Surrogate-model predictions

Within surrogate r2SCAN+rVV10, P63/mmc NiSb(0001) on Pm-3m FeNi3(111) is found to have a work of separation of 3.59 J m⁻². CoSi2 (110) (Fm-3m) grown on PtF4 (010) (Fdd2) was studied in surrogate r2SCAN+rVV10 (remark: this method failed a lab check: work of separation), where its work of separation equals 3.43 J m⁻². Within surrogate r2SCAN+rVV10, MoO2 (101) (P42/mnm) grown on Ni3Si (110) (Pm-3m) is found to have a work of separation of 2.79 J m⁻². Within surrogate r2SCAN+rVV10, Ti3O (10-10) (P-31c) grown on YMg (110) (Pm-3m) is found to have a work of separation of 2.51 J m⁻².